# Machine-learning estimates for materials that may not exist

ML-r2SCAN run on amorphous Zr44Ca28B17Ti11 (remark: a learned potential made the glass; the modulus is about 15% above a fully relaxed glass's) finished: Young's modulus of elasticity = 43.4 GPa
ML-r2SCAN+rVV10 run on a-S₀.₅₂Ge₀.₄₆Se₀.₀₂ (remark: a learned potential made the glass) finished: Young's modulus of elasticity = 30.0 GPa
ML-r2SCAN+rVV10 run on amorphous tantalum lanthanum oxynitride (Ta₀.₈₃La₀.₁₇O₁.₀₉₃N₀.₈₂₅) (remark: a learned potential made the glass) finished: Young's modulus of elasticity = 123 GPa
ML-r2SCAN run on Ni₀.₅₃Ta₀.₂₄B₀.₂₃ metallic glass (remark: a learned potential made the glass; the modulus is about 15% above a fully relaxed glass's) finished: Young's modulus of elasticity = 178 GPa